Estimated by a model fitted to DFT

ML-r²SCAN+rVV10 predicts that the hexagonal Ta2AlC (0001)/t-HfO2 (101) interface (remark: this method failed a lab check: work of separation) has a work of separation (WoS) of 2.23 J/m^2.

ML-r²SCAN+rVV10 predicts that the tetragonal Ti4O5 (100)/NaCl-type ThP (100) interface has a work of separation (WoS) of 1.68 J/m^2.

ML-r²SCAN+rVV10 predicts that the trigonal Sc2C (0001)/cubic CrN (100) interface (remark: this method failed a lab check: work of separation) has a work of separation (WoS) of 2.89 J/m^2.

ML-r²SCAN+rVV10 gives Fm-3m Al(111) on Pm-3m Pd3Sn(100) a work of separation (WoS) of 4.17 J/m^2.

ML-r²SCAN+rVV10 predicts that Pbcn CaNb2O6(010) on Pm-3m K3OI(110) has a work of separation (WoS) of 0.5 J/m^2.

ML-r²SCAN+rVV10 predicts that I4/mmm In(101) on Pm-3m HoMg(100) has a work of separation (WoS) of 2.23 J/m^2.

ML-r²SCAN+rVV10 predicts that the B1 NdTe (100)/MAX-phase Ti2GaN (10-11) interface has a work of separation (WoS) of 1.49 J/m^2.

ML-r²SCAN+rVV10 gives Pm-3m SrTl(100) on P63/mmc YSF(0001) (remark: this method failed a lab check: work of separation) a work of separation (WoS) of 1.21 J/m^2.

ML-r²SCAN+rVV10 predicts that the orthorhombic BaCeO3 (010)/tetragonal Ba2CaWO6 (110) interface has a work of separation (WoS) of 2.3 J/m^2.

ML-r²SCAN+rVV10 gives the cubic Ir (111)/rock-salt NbN (100) interface a work of separation (WoS) of 3.89 J/m^2.

ML-r²SCAN+rVV10 gives the trigonal NiTe2 (0001)/orthorhombic BaAu2P4 (011) interface (remark: this method failed a lab check: work of separation) a work of separation (WoS) of 0.68 J/m^2.

ML-r²SCAN+rVV10 gives Cmcm ZrSi2(010) on Fd-3m MgSc2S4(110) (remark: this method failed a lab check: work of separation) a work of separation (WoS) of 1.6 J/m^2.

ML-r²SCAN+rVV10 predicts that the tetragonal CuInSe2 (101)/hexagonal MnTe (0001) interface has a work of separation (WoS) of 0.54 J/m^2.

ML-r²SCAN+rVV10 gives the cubic HfRu (100)/hexagonal Cd (10-11) interface a work of separation (WoS) of 3.21 J/m^2.

ML-r²SCAN+rVV10 predicts that the tetragonal CuGaS2 (110)/rhombohedral RbSmO2 (10-14) interface has a work of separation (WoS) of 0.77 J/m^2.

ML-r²SCAN+rVV10 gives P4/nmm InBi(102) on Pnna BiNbO4(010) (remark: this method failed a lab check: work of separation) a work of separation (WoS) of 0.51 J/m^2.

ML-r²SCAN+rVV10 predicts that Rh (111) on top of SiO2 (100) (rutile structure) (remark: this method failed a lab check: a work of adhesion's change between two substrates) has an interfacial cleavage energy of 0.43 J/m^2.

ML-r²SCAN+rVV10 gives the Co2Si-type Ni2Ge (001)/hexagonal ZrB2 (10-11) interface a work of separation (WoS) of 4.09 J/m^2.

ML-r²SCAN+rVV10 gives the fcc Cu (100)/Cu3Au-type HfIr3 (100) interface a work of separation (WoS) of 4.2 J/m^2.

ML-r²SCAN+rVV10 gives the inverse perovskite Ti3AlN (111)/hexagonal Pt2B (0001) interface a work of separation (WoS) of 5.28 J/m^2.

ML-r²SCAN+rVV10 gives the body-centered cubic K (111)/hexagonal Hf5Si3 (0001) interface a work of separation (WoS) of 1.12 J/m^2.

ML-r²SCAN+rVV10 gives the orthorhombic Cu2SnTe3 (121)/cubic perovskite RbCaF3 (110) interface (remark: this method failed a lab check: work of separation) a work of separation (WoS) of 0.44 J/m^2.

ML-r²SCAN+rVV10 gives Cmcm VB(010) on Pm-3m CsBr(110) (remark: this method failed a lab check: work of separation) a work of separation (WoS) of 0.65 J/m^2.

ML-r²SCAN+rVV10 predicts that the hexagonal Sc5Ge3 (10-10)/tetragonal TiAl3 (101) interface has a work of separation (WoS) of 2.66 J/m^2.

ML-r²SCAN+rVV10 predicts that Y (0001) on top of C (001) (diamond structure) (remark: this method failed its lab check) has an interfacial cleavage energy of 4.32 J/m^2.

ML-r²SCAN+rVV10 gives the hexagonal NdGa2 (0001)/trigonal CaMg2Bi2 (0001) interface (remark: this method failed a lab check: work of separation) a work of separation (WoS) of 1.43 J/m^2.

ML-r²SCAN+rVV10 predicts that the rutile-type RuO2 (101)/bct In (101) interface has a work of separation (WoS) of 1.48 J/m^2.

ML-r²SCAN+rVV10 gives the t-ZrO2 (101)/trigonal MgCl2 (0001) interface a work of separation (WoS) of 0.34 J/m^2.

ML-r²SCAN+rVV10 predicts that P6/mmm NbB2(0001) on Fd-3m SrPd2(110) has a work of separation (WoS) of 3.52 J/m^2.

ML-r²SCAN+rVV10 gives the orthorhombic CoB (210)/Mn5Si3-type Ti5Si3 (10-11) interface a work of separation (WoS) of 4.29 J/m^2.

ML-r²SCAN+rVV10 gives Sr (111) on top of PdSi (011) (MnP type) (remark: this method has passed no lab check, and failed one on pairs that react) an interfacial cleavage energy of 2.32 J/m^2.

ML-r²SCAN+rVV10 predicts that the D03-ordered Fe3Al (100)/anosovite-type Ta3N5 (001) interface (remark: this method failed a lab check: work of separation) has a work of separation (WoS) of 3.05 J/m^2.